β-Ga2O3(001)–ZrBi interface; ML-r2SCAN with HSE06 band edges (remark: this method failed a lab check); electron barrier -0.2 eV
Sr2SbI (R-3m); ML-r2SCAN+rVV10; hole mass 1.3 m_e
ordered Ba0.5Ca0.5O (105) surface (I4_1/amd, #141), from the bulk band edges; ML-DFT-HSE06; ionization potential 3.8 eV
CsRbB2IrO6 (P-4); ML-DFT-r2SCAN; hole mass 10 m_e
BeSi2C3 (P6_3/mmc, #194); ML-DFT-r2SCAN; mean lattice thermal conductivity with one isotope of each element at 300 K by the Boltzmann equation in r2SCAN 128 W/(m K)
Y3Pt7B2 (R-3m), (01-15) surface; ML-DFT-r2SCAN; surface energy 1.6 J/m²
Ta(110) on NbSi2(11−21) (C40 structure); ML-r2SCAN+rVV10 (remark: this method failed a lab check); work of separation 4.5 J/m²
Ba2Co2BrF7 (P2_1/m, #11); ML-DFT-HSE06; electronic permittivity 2.6